Approximate values from a learned model (not calculations)

Calculations on GaScON glass (25.8 at.% Ga, 16.5 at.% Sc, 46.2 at.% O and 11.5 at.% N) with an ML model of a learned potential yield a mass per unit volume of 4.22 g/cm^3.

Calculations on SiScAlON glass (23.3 at.% Si, 10.9 at.% Sc, 4.7 at.% Al, 44.1 at.% O and 17.1 at.% N) with an ML model of a learned potential yield a mass per unit volume of 2.93 g/cm^3.

Calculations on amorphous Al49As39Y12 oxynitride with 20% N with an ML model of a learned potential yield a mass per unit volume of 3.83 g/cm^3.

Calculations on silicon lanthanum oxide glass (Si<sub>0.85</sub>La<sub>0.15</sub>O<sub>1.925</sub>) with an ML model of a learned potential yield a mass per unit volume of 2.80 g/cm^3.

Calculations on Ge-Se-S-Si-Sb glass (36 at.% Se, 17 at.% S, 5 at.% Si and 4 at.% Sb, balance Ge) with an ML model of a learned potential yield a mass per unit volume of 4.15 g/cm^3.

Calculations on amorphous Si$_{28.5}$La$_{5.8}$O$_{65.7}$ with an ML model of a learned potential yield a mass per unit volume of 2.89 g/cm^3.

With an ML model of a learned potential, we obtain for S-As-Si-Se glass (36 at.% As, 8 at.% Si and 8 at.% Se, balance S) a mass per unit volume of 2.93 g/cm^3.

Calculations on Se-Si-Al-Ge glass (19 at.% Si, 17 at.% Al and 7 at.% Ge, balance Se) with an ML model of a learned potential yield a mass per unit volume of 3.49 g/cm^3.

Calculations on amorphous Sb16Te61Se23 with an ML model of a learned potential yield a mass per unit volume of 5.66 g/cm^3.

With an ML model of a learned potential, we obtain for Se-Ga-Te-Sb glass (25 at.% Ga, 21 at.% Te and 9 at.% Sb, balance Se) a mass per unit volume of 5.00 g/cm^3.

Calculations on aluminum silicon strontium oxide glass (Si/(Al+Si+Sr) = 0.24, Sr/(Al+Si+Sr) = 0.17) with an ML model of a learned potential yield a mass per unit volume of 3.01 g/cm^3.

With an ML model of a learned potential, we obtain for magnesium aluminum titanium silicon oxide glass (Al/(Mg+Al+Ti+Si) = 0.23, Ti/(Mg+Al+Ti+Si) = 0.18, Si/(Mg+Al+Ti+Si) = 0.17) a mass per unit volume of 3.06 g/cm^3.

Calculations on Te-Se-Si glass (19 at.% Se and 4 at.% Si, balance Te) with an ML model of a learned potential yield a mass per unit volume of 5.41 g/cm^3.

With an ML model of a learned potential, we obtain for SrSiYON glass (22.3 at.% Sr, 14.6 at.% Si, 8.7 at.% Y, 34.3 at.% O and 20.1 at.% N) a mass per unit volume of 4.15 g/cm^3.

With an ML model of a learned potential, we obtain for S-Sb-Ga-Ge glass (23 at.% Sb, 11 at.% Ga and 9 at.% Ge, balance S) a mass per unit volume of 3.82 g/cm^3.

With an ML model of a learned potential, we obtain for Se-S-Si-Ge glass (22 at.% S, 13 at.% Si and 6 at.% Ge, balance Se) a mass per unit volume of 3.18 g/cm^3.